Machine-learning estimates, not calculations

According to estimated r2SCAN+rVV10, ZrSi2 (001) with an Os (0001) overlayer (remark: this method has passed no lab check, and failed one on pairs that react) has a work of separation of 4.07 J/m².
At the estimated r2SCAN+rVV10 level, orthorhombic K2PtS2 (011) on NaCl-type LiH (100) shows a work of separation of 0.33 J/m².
According to estimated r2SCAN+rVV10, rutile RuO2 (101) on cubic ZnS (100) (remark: this method failed a lab check: work of separation) has a work of separation of 0.74 J/m².
At the estimated r2SCAN+rVV10 level, sodalite-type Ca4Al6O13 (100) on cubic SnTe (100) shows a work of separation of 0.59 J/m².
According to estimated r2SCAN+rVV10, Pt(111) on Ti2N(111) (anti-rutile structure) (remark: this method has passed no lab check, and failed one on pairs that react) has a work of separation of 4.35 J/m².
At the estimated r2SCAN+rVV10 level, body-centered tetragonal In (101) on tetragonal Ir3Si (110) shows a work of separation of 3.55 J/m².
At the estimated r2SCAN+rVV10 level, orthorhombic AlGaN2 (100) [wurtzite (11-20)] on orthorhombic FeP2 (010) shows a work of separation of 2.19 J/m².
At the estimated r2SCAN+rVV10 level, cubic Cu3Au (110) on TiO2 (101) [I41/amd] (remark: this method failed a lab check: work of separation) shows a work of separation of 0.98 J/m².